{"formula": "HgCa4Ge2P5", "sg": "P-1", "xc": "ML-r2SCAN+rVV10", "upper limit of the phonon spectrum [cm⁻¹]": 392}
{"formula": "VCu4Te4", "sg": "I-42m", "xc": "ML-r2SCAN meta-GGA", "upper limit of the phonon spectrum [cm⁻¹]": 267}
{"formula": "TiGdO3", "sg": "R-3c", "xc": "ML-r2SCAN meta-GGA", "upper limit of the phonon spectrum [cm⁻¹]": 683}
{"formula": "V3P4O14", "sg": "P2_1/c", "xc": "ML-r2SCAN meta-GGA", "upper limit of the phonon spectrum [cm⁻¹]": 1241}
{"formula": "V2GeO4", "sg": "Fd-3m", "xc": "ML-r2SCAN+U", "upper limit of the phonon spectrum [cm⁻¹]": 727}
{"formula": "Li2Po6O13", "sg": "C2/m", "xc": "ML-r2SCAN meta-GGA", "upper limit of the phonon spectrum [cm⁻¹]": 743}
{"formula": "Tl2CaGeBr6", "sg": "Cc", "xc": "ML-r2SCAN+rVV10", "upper limit of the phonon spectrum [cm⁻¹]": 239}
{"formula": "Ga2ZnGeS6", "sg": "C2/c", "xc": "ML-r2SCAN+U", "upper limit of the phonon spectrum [cm⁻¹]": 445}